Machine-learning estimates, not calculations

[ML-r2SCAN+rVV10] Fm-3m InTe(110) on Ama2 Sr2GeSe4(010) (remark: this method failed a lab check: work of separation): work of separation = 0.5 J/m²
[ML-r2SCAN+rVV10] Co(0001) [P63/mmc] deposited on CeO2(111) [Fm-3m] (remark: this method failed a lab check: work of separation): work of separation = 2 J/m²
[ML-r2SCAN+rVV10] Fd-3m LaRu2(111) on R-3c GaF3(0001) (remark: this method failed a lab check: work of separation): work of separation = 3.2 J/m²
[ML-r2SCAN+rVV10] WC(11-20) [P-6m2] deposited on PtGe2(110) [Pnnm]: work of separation = 3 J/m²
[ML-r2SCAN+rVV10] W5Si3(100) [I4/mcm] deposited on Ta2Ni(101) [I4/mcm]: work of separation = 4.5 J/m²
[ML-r2SCAN+rVV10] NbIr(110) [P4/mmm] deposited on HoRh(110) [Pm-3m]: work of separation = 3.7 J/m²
[ML-r2SCAN+rVV10] V3Ge(110) [Pm-3n] deposited on Na2Se(110) [Fm-3m] (remark: this method failed a lab check: work of separation): work of separation = 1.5 J/m²
[ML-r2SCAN+rVV10] Pn-3m Cu2O(110) on F-43m CuCl(110): work of separation = 0.9 J/m²
[ML-r2SCAN+rVV10] Nb2Se(100) [C2/m] deposited on Hf5Al3N(10-10) [P63/mcm]: work of separation = 2.5 J/m²
[ML-r2SCAN+rVV10] Pm-3m Ti3InN(100) on I41md NbAs(103): work of separation = 2.9 J/m²
[ML-r2SCAN+rVV10] Cmce CoGe2(110) on Pna21 ZnCl2(100) (remark: this method failed a lab check: work of separation): work of separation = 1 J/m²
[ML-r2SCAN+rVV10] V2C(110) [Pbcn] deposited on ScTaO4(110) [P2/c] (remark: this method failed a lab check: work of separation): work of separation = 3.1 J/m²